These calculated values have been blurred a little, so none is exact

formula, symmetry, case, method, remark, result
m-HfO2, -, substitutional Ca on the Hf sublattice paired with Sr in place of one Hf atom, approximate HSE06, -, binding energy with the Fermi level at the conduction band's bottom -1.06 eV
"Hf0.5Zr0.5O2 in hafnia's polar orthorhombic form, with Hf and Zr in alternate (001) planes", -, 1NN complex of La substituting for Zr with W substituting for Hf, approximate HSE06, -, energy released by the reaction La_Zr(-1) + W_Hf(+2) → La_Zr–W_Hf(+1) 0.64 eV
α-Al2O3, -, nearest-neighbor pair of a silicon atom occupying an aluminum site and substitutional lanthanum on the aluminum sublattice, approximate HSE06, -, thermodynamic +1/-1 level above the valence band 6.99 eV
alpha-quartz GeO2, P3121, phosphorus atom occupying a germanium site next to a missing germanium atom, approximate HSE06, the host may rearrange around P_Ge–v_Ge(+1); the host may rearrange around P_Ge–v_Ge(0); P_Ge–v_Ge can rearrange into a lower defect, "+1/0 level, VBM-referenced 3.23 eV"
hexagonal GaN, -, Ca on Ga's site next to Ge on Ga's site, approximate HSE06, -, position of the +1/0 level above the VBM 0.28 eV
α-quartz SiO2, -, single C atom replacing O as a nearest neighbour of C at a site normally held by O, approximate HSE06, C_O–C_O(-4) may not be converged, fixed-charge binding energy (q = -4) -2.12 eV